Machine-learning estimates, not calculations

diamond (carbon), Te–Cr complex (Te(C)–Cr(i)) / ML-predicted HSE06 (remark: shallow levels aren't counted) / trap depth Ec − Et (0/-): 0.59 eV
gallium(III) nitride (GaN), Cd–Na complex (Cd(Ga)–Na(i)) / ML-estimated HSE06 / pairing energy (neutral pair from neutral constituents, > 0 is attractive): 3.36 eV
wurtzite ZnO (space group P63mc), Li on Zn's site next to P on O's site / ML-estimated HSE06 / pairing energy (Li(Zn) (q = 0) + P(O) (q = +3) + 2 h⁺ -> (Li(Zn)-P(O)) (q = +5), > 0 is attractive): 4.21 eV
monoclinic HfO2 (space group P21/c), interstitial Li next to interstitial N / surrogate HSE06 / pairing energy (Fermi energy at mid-gap, > 0 is attractive): 0.64 eV